According to ML-r2SCAN+rVV10 and r2SCAN, Ra5OSe4 (space group I4) has a largest longitudinal e of 0.3 C/m². According to ML-r²SCAN, Ca2AlTiSi2O9F (space group P1) has a largest longitudinal e of 0.2 C/m². At the ML-r2SCAN+rVV10 and r2SCAN level, LiAl5Se8 (space group P-42m) shows a largest longitudinal e of 0.1 C/m². According to ML-r²SCAN, SrSc2TiS6 (space group P212121) has a largest longitudinal e of 0.2 C/m². According to ML-r²SCAN, CaMg3CdTe5 (space group P21) has a largest longitudinal e of 0.2 C/m². At the ML-r2SCAN+U and HSE06 level, BiTiTaO6 (space group P42nm) shows a largest longitudinal e of 1.1 C/m². According to ML-r²SCAN, Ca2Y2O5 (space group I-4) has a largest longitudinal e of 0.6 C/m². At the ML-r²SCAN level, Sr14Li4W3O35 (space group C2) shows a largest longitudinal e of 0.4 C/m². According to ML-r2SCAN and HSE06, La13Al3O24 (space group C2) has a largest longitudinal e of 0.4 C/m². At the ML-r²SCAN level, AgPtAsS2 (space group Cmc21) shows a largest longitudinal e of 0.4 C/m². At the ML-r²SCAN level, Ag2Al2O3S (space group C2) shows a largest longitudinal e of 0.4 C/m². At the ML-r2SCAN+rVV10 and r2SCAN level, Bi4Te5Se (space group Cm) shows a largest longitudinal e of 0.4 C/m².